Output of a DFT surrogate for known or invented materials (not first-principles results).

ML-r²SCAN+U gives PdMn<sub>2</sub>GeO<sub>6</sub> [No. 146] (T = 300 K) a 90% thermal conductivity accumulation frequency of 155 cm⁻¹.
ML-r²SCAN+rVV10 shifted to the HSE06 gap gives Li<sub>3</sub>Y<sub>2</sub>GaSe<sub>6</sub> [No. 5] a maximum theoretical PV efficiency for a 0.5-micrometer-thick absorber (direct absorption only) of 5.9 %.
ML-r2SCAN gives Sr<sub>3</sub>Zr<sub>2</sub>InRhPb<sub>2</sub>O<sub>12</sub> [No. 167] a longitudinal elastic wave velocity (v<sub>l</sub>) of 5.58 km s⁻¹.
ML-r2SCAN predicts that ZnCaS<sub>2</sub> [No. 26] has a highest polar LO phonon frequency of 372 cm⁻¹.
ML-r2SCAN gives Ir3P [Pm-3n] an E(lowest non-FM order) − E(FM) of 3 meV per magnetic atom.
ML-r2SCAN predicts that Ca<sub>4</sub>AgAu<sub>3</sub> [No. 25] has a Young modulus of 51 GPa.
ML-r2SCAN predicts that Sr<sub>2</sub>Mo<sub>6</sub>Al [No. 164] has an Im ε<sub>inter</sub> at ħω = 1 eV of 39.9.
ML-r2SCAN gives LaZn<sub>9</sub>Sr<sub>2</sub> [No. 141] a visible light transmittance of a 10 nm film of 21.8 %.
ML-r²SCAN + SOC gives BiAtCl<sub>2</sub> [No. 12] a conduction-band spin splitting of 0.0 meV.
ML-r2SCAN gives Th<sub>3</sub>Ni<sub>3</sub>Hg<sub>2</sub>Sb [No. 63] an elastic stiffness constant C<sub>66</sub> of 37.1 GPa.
ML-r²SCAN+rVV10 and r²SCAN predicts that Rb<sub>3</sub>NbSe<sub>4</sub> [No. 217] has an energy harvesting figure of merit in the optimum orientation of 2.21 GPa.
ML-r2SCAN predicts that Y<sub>2</sub>PdAuAl<sub>4</sub> [No. 38] has an Im ε<sub>inter</sub> at ħω = 0.75 eV of 24.0.